NdNi2N2 (P-62m)
functional: ML-r2SCAN, quasi-harmonic to first order
mean linear thermal expansion at 300 K by r2SCAN: 9.7 10⁻⁶/K

NaFePt2 (Pnma)
functional: ML-r2SCAN, quasi-harmonic to first order
mean linear thermal expansion at 300 K by r2SCAN: 15.6 10⁻⁶/K

ThPo2 (P-3m1)
functional: ML-r2SCAN, quasi-harmonic to first order
mean linear thermal expansion at 300 K by r2SCAN: 14.4 10⁻⁶/K

BeB2ON2 (Cmc21)
functional: ML-r²SCAN
mean linear thermal expansion at 300 K: 3.3 ppm/K

Ti2NiGa10 intermetallic (I4/mmm)
functional: ML-r2SCAN+rVV10, quasi-harmonic to first order
mean linear thermal expansion at 300 K by r2SCAN: 14.4 10⁻⁶/K

K2Tl2CrCu2AgF16 (P4mm)
functional: ML-r2SCAN, quasi-harmonic to first order
mean linear thermal expansion at 300 K by r2SCAN: 20.0 10⁻⁶/K

SrScGa3O7 (Cmm2)
functional: ML-r2SCAN, quasi-harmonic to first order
mean linear thermal expansion at 300 K by r2SCAN: 6.9 10⁻⁶/K

AlCoNi2O7 (aluminum cobalt nickel oxide) (R-3c)
functional: ML-r2SCAN, quasi-harmonic to first order
mean linear thermal expansion at 300 K by r2SCAN: 5.4 10⁻⁶/K